- hexagonal BaIn₂O₄ in P6₃/mmc: ML-DD-RSH-CAM with spin-orbit coupling estimated band gap 4.3 eV
- monoclinic K₆OBr₂Cl₂ in C2/m: ML-HSE estimated band gap 2.8 eV
- ReBiRu2O8 in Amm2: ML-HSE estimated band gap 0.0 eV
- Ca9ZnSb4TeS3 in R3m: ML-HSE estimated band gap 1.1 eV
- trigonal BiCu₃SnS₄ in P3m1: ML-HSE estimated band gap 0.4 eV
- BaMn3Ti18O38 in R-3: ML-HSE estimated band gap 0.8 eV
- orthorhombic LiFeCl₄ in Pbam: ML-HSE estimated band gap 3.1 eV
- hexagonal ordered GeTa₀.₅Nb₀.₅Te₂ in P6̄m2: ML-HSE estimated band gap 0.0 eV
- trigonal Tl₃BaSi₂Te₆ in P3̄1c: ML-HSE estimated band gap 1.4 eV
- BaMnNpO5 in C2/c: ML-HSE estimated band gap 2.4 eV
- triclinic YAg₃PdO₄ in P1: ML-HSE estimated band gap 1.6 eV
- orthorhombic Ag₂MnBrCl₃ in Immm: ML-HSE estimated band gap 3.2 eV
- rhombohedral NiSc₂TiO₆ in R3: ML-HSE estimated band gap 4.6 eV
- orthorhombic B₆H₄Br₂GeN₂ in Pnma: ML-HSE estimated band gap 3.7 eV
- triclinic Pb₁₆PtTl₁₆O₄₇ in P1: ML-HSE estimated band gap 1.2 eV
- monoclinic Ag₄AcF₇ in P2₁: ML-HSE estimated band gap 2.5 eV
- triclinic Al₆Bi₁₇WO₃₆ in P1: ML-HSE estimated band gap 1.3 eV
- monoclinic ZnTeO₄ in P2₁/c: ML-HSEsol estimated band gap 2.5 eV
- monoclinic Bi₆MoO₉Cl₆ in Pc: an ML model of an optimally tuned hybrid with spin-orbit coupling estimated band gap 2.9 eV
- BaCuGaSi2O7 in P31: ML-HSE estimated band gap 3.2 eV
- monoclinic Lu₂BiO₃I₃ in P2₁/m: ML-GW (G0W0@r2SCAN) estimated band gap 4.4 eV
- Ba5RbI4 in Imm2: ML-HSE estimated band gap 0.0 eV
- monoclinic K₃ZrF₆ in C2: ML-HSE estimated band gap 1.7 eV
- monoclinic CsTaOBr₂Cl₂ in C2: ML-HSE estimated band gap 3.6 eV
- orthorhombic ordered Na₂Zn₀.₅Hg₀.₅S₂ in Ibam: ML-G0W0 with spin-orbit coupling estimated band gap 3.3 eV
- rhombohedral CuSc₂PSe₂ in R3m: ML-HSE estimated band gap 0.7 eV
- NaTlCaCl6 in P312: ML-HSE estimated band gap 3.5 eV
- BaEuWO5 in Pnma: ML-HSE06 with spin-orbit coupling estimated band gap 1.2 eV
- trigonal Cu₂B₂O₃I₂ in P321: ML-G0W0 with spin-orbit coupling estimated band gap 3.6 eV
- triclinic Tm₃Y₅O₁₂ in P1: ML-HSE (remark: 4f levels left out) estimated band gap 5.7 eV
- monoclinic SbO₂F in C2/c: ML-HSE estimated band gap 3.2 eV
- monoclinic SmTiO₃Br in C2/m: ML-HSE (remark: 4f levels left out) estimated band gap 4.5 eV